Surrogate-model predictions

[ML-predicted r²SCAN+rVV10] Fm-3m Li3Sb (110)/R-3m RbLaO2 (10-14) junction: work of separation = 0.53 J/m²
[ML-predicted r²SCAN+rVV10] P63/mmc Tc(0001) on Pm-3m SrMnO3(111) (remark: this method failed a lab check: work of separation): work of separation = 2.99 J/m²
[ML-predicted r²SCAN+rVV10] P6_3/mmc Hf (0001)/Pm-3m Cu3Au (111) junction: work of separation = 3.92 J/m²
[ML-predicted r²SCAN+rVV10] P63/mmc Ru(0001) on Pnma PtSi(100): work of separation = 4.06 J/m²
[ML-predicted r²SCAN+rVV10] Fm-3m ScAs (100)/Cmcm CaAg (001) junction: work of separation = 1.31 J/m²
[ML-predicted r²SCAN+rVV10] I4/mmm TiH2 (112)/F-43m ScNiBi (110) junction (remark: this method failed a lab check: work of separation): work of separation = 2.18 J/m²
[ML-predicted r²SCAN+rVV10] P3121 IrGe4(10-11) on I41/amd WB(001): work of separation = 2.35 J/m²
[ML-predicted r²SCAN+rVV10] P2_1/m Bi2In4S9 (001)/R3c BiAlO3 (11-20) junction: work of separation = 0.96 J/m²
[ML-predicted r²SCAN+rVV10] P63/mmc ZrNi3(0001) on I4/mmm Pt2Si(101): work of separation = 3.46 J/m²
[ML-predicted r²SCAN+rVV10] P6_3mc MoN (10-10)/Pm-3m TiIr3 (110) junction: work of separation = 4.63 J/m²
[ML-predicted r²SCAN+rVV10] Fm-3m Li2S (110)/Cmcm AgCuS (010) junction: work of separation = 0.37 J/m²
[ML-predicted r²SCAN+rVV10] Cmcm ZrSi2(010) on Pm-3m YMg(100): work of separation = 3.78 J/m²
[ML-predicted r²SCAN+rVV10] P6_3/mmc Mg (10-10)/Pnma Sr2Si (100) junction (remark: this method failed a lab check: work of separation): work of separation = 0.93 J/m²
[ML-predicted r²SCAN+rVV10] C2/m NbAs2 (20-1)/C2/m Ga2O3 (100) junction (remark: this method failed a lab check: work of separation): work of separation = 0.41 J/m²
[ML-predicted r²SCAN+rVV10] P2_12_12_1 BaGeO3 (001)/I4_1/amd CaCrO4 (101) junction: work of separation = 0.9 J/m²
[ML-predicted r²SCAN+rVV10] Im-3m Na (110)/P6_3/mmc PdTe (10-11) junction: work of separation = 1.31 J/m²
[ML-predicted r²SCAN+rVV10] interface between Sb (0001) and BaO-ended BaZrO3 (001) (remark: this method failed a lab check: a work of adhesion's change between two substrates): work of separation = 0.33 J/m²
[ML-predicted r²SCAN+rVV10] P6_3/mmc ZrNi3 (0001)/Pm-3m MgAu (111) junction: work of separation = 2.73 J/m²
[ML-predicted r²SCAN+rVV10] R3m InSe (0001)/P6_3/mmc Sc2O2S (0001) junction: work of separation = 0.24 J/m²
[ML-predicted r²SCAN+rVV10] Fm-3m Ir2P (111)/C2/c LaNbO4 (110) junction (remark: this method failed a lab check: work of separation): work of separation = 1.05 J/m²
[ML-predicted r²SCAN+rVV10] P6_3/mmc Na3Sb (0001)/R3m InSe (0001) junction: work of separation = 0.35 J/m²
[ML-predicted r²SCAN+rVV10] I41/amd Sn(100) on P-3m1 CaMg2As2(10-11) (remark: this method failed a lab check: work of separation): work of separation = 0.62 J/m²
[ML-predicted r²SCAN+rVV10] I4_1md NbP (101)/Fd-3m ZnAl2O4 (111) junction (remark: this method failed a lab check: work of separation): work of separation = 1.85 J/m²
[ML-predicted r²SCAN+rVV10] I4/mmm TiH2 (101)/Cmc2_1 Ca3Ti2O7 (100) junction (remark: this method failed a lab check: work of separation): work of separation = 1.15 J/m²